These calculated values have been blurred a little, so none is exact

Crystal	Space group	Case	Method	Remark	Result
HfZrO4	Pc	W at a site normally held by Hf immediately neighbouring the Sr_Hf substitutional defect, an ordered alloy	approximate HSE06	some electrons of Sr_Hf–W_Hf(-6) may be the host's own; Sr_Hf–W_Hf(-6) may not be converged; some electrons of W_Hf(-4) may be the host's own	energy gain upon Sr_Hf(-2) + W_Hf(-4) → Sr_Hf–W_Hf(-6) -0.56 eV
4H-carborundum	P63mc	F in an interstitial position paired with vanadium at the Si position	approximate HSE06	-	trap depth E_c − E_t (+2/+1) 2.75 eV
monoclinic ZrO2	-	Al on Zr's site next to C on O's site	approximate HSE06	-	transition level for +2/+1 relative to the VBM 3.67 eV
cuprite Cu2O	-	Mg on Cu's site next to N on O's site	approximate HSE06	Mg_Cu–N_O(+1) has rearranged away from the named sites	charge-conserving binding energy for Mg_Cu(+1) + N_O(0) → Mg_Cu–N_O(+1) 0.42 eV
β-Si3N4	P63/m	Al on Si's site next to Ge on Si's site	approximate HSE06	Al_Si–Ge_Si(-3) has rearranged away from the named sites; some electrons of Al_Si–Ge_Si(-3) may be the host's own	association energy for Al_Si(-1) + Ge_Si(-2) → Al_Si–Ge_Si(-3) -0.49 eV
monoclinic HfO2	-	Y_Hf bound to a nearest-neighbour Hf vacancy, q = -5	approximate r2SCAN	The guest and the vacancy have formal charges of one sign, so they may repel, and be kept together only by the definition	migration barrier (along [0 0 1]) 2.24 eV
wurtzite GaN	P63mc	substitutional C on the N sublattice next to the Ga vacancy	approximate HSE06	C_N–v_Ga(0) can rearrange into a lower defect; C_N–v_Ga can rearrange into a lower defect	pair binding energy (C_N(0) + v_Ga(0) → C_N–v_Ga(0)) 3.26 eV
bixbyite Sc2O3	-	C substituting O and migrating via a O vacancy in the 0 charge state	approximate r2SCAN	-	migration energy (in all three dimensions) 2.39 eV
wurtzite AlN	-	O substituting for N and the H_i defect on neighbouring sites	approximate HSE06	-	energy released by the reaction O_N(+1) + H_i(-1) → O_N–H_i(0) 1 eV
hafnon, HfSiO4	-	1NN complex of a vacant O site with a single Ti atom replacing Hf	approximate HSE06	some electrons of Ti_Hf–v_O(-3) may be the host's own	thermodynamic -2/-3 level above the valence band 6.94 eV
anatase TiO2	-	Mg substituting for Ti in the first coordination shell of an extra H atom between lattice sites	approximate HSE06	-	binding energy (positive if they attract) (between neutral defects) 2.23 eV
wurtzite ZnO	P63mc	Mg at a site normally held by Zn immediately neighbouring a single O vacancy	approximate HSE06	-	binding energy (Fermi level at the conduction band's bottom) -0.28 eV
BN	F-43m	interstitial Sb atoms in charge state +3, zinc-blende	approximate r2SCAN	r2SCAN's barrier changed by -0.38 eV from the smaller supercell to the larger, so it may not be converged in the cell's size	migration energy (in all three dimensions) 6.33 eV
bixbyite In2O3	Ia-3	Zr on In's site next to a vacancy of In	approximate HSE06	-	binding energy (positive if they attract) (Fermi level at the conduction band's bottom) 1.49 eV
argutite (GeO2)	-	N on O's site	approximate HSE06	N_O(+5) can rearrange into a lower defect; N_O(+5) may not be converged; the host may rearrange around N_O(+4); the host may rearrange around N_O(+5)	transition level above valence band (+5/+4) 0.39 eV
MoS2	P63/mmc	Ag interstitial in charge state +1, bulk 2H	approximate r2SCAN	-	migration energy (within the (0 0 1) plane) 0.71 eV
α-Al2O3	-	Ca on Al's site next to a vacancy of O	approximate HSE06	-	charge-conserving binding energy for Ca_Al(-1) + v_O(+2) → Ca_Al–v_O(+1) 2.32 eV
silicon	-	Mo interstitial in charge state 0	approximate r2SCAN	At the highest saddle the closed shell isn't the lowest electronic state; If the spin changes on the way, to 2 unpaired electrons, the barrier in r2SCAN could be as low as 2.26 eV; If the spin changes on the way, to 2 unpaired electrons, the barrier in HSE06 could be as low as 2.20 eV; If the spin changes on the way, to 4 unpaired electrons, the barrier in r2SCAN in the smaller cell could be as low as 2.32 eV	diffusion barrier (in all three dimensions) 2.42 eV
cubic Y2O3	Ia-3	Hf_Y-O_i pair	approximate HSE06	-	E(+2/+1) − E_VBM 0.51 eV
β-Ga2O3	-	Li_Ga-Sn_Ga complex	approximate HSE06	-	binding energy (positive if they attract) (Li_Ga(-1) + Sn_Ga(+1) → Li_Ga–Sn_Ga(0)) 0.44 eV
ZnS	F-43m	Al_Zn bound to a nearest-neighbour Zn vacancy [-1], zinc-blende	approximate r2SCAN	-	activation energy for migration (in all three dimensions) 1.42 eV
rutile SnO2	P42/mnm	N on O's site next to N on O's site	approximate HSE06	-	energy gain upon N_O(0) + N_O(0) → N_O–N_O(0) 0.11 eV
germanium	-	Sb(Ge) diffusing via V(Ge) carrying total charge -2, unpaired electrons: 1	approximate HSE06	At the lowest form or the saddle a carrier is only weakly bound, and spreads over much of the supercell; The program warned of excitonic_instability at the lowest form or on the highest hop, so an electronic state may not be the lowest	kinetic barrier to long-range diffusion (in all three dimensions) 0.68 eV
zinc-blende BAs	-	C on As's site next to a vacancy of B	approximate HSE06	-	transition level above valence band (0/-1) 0.48 eV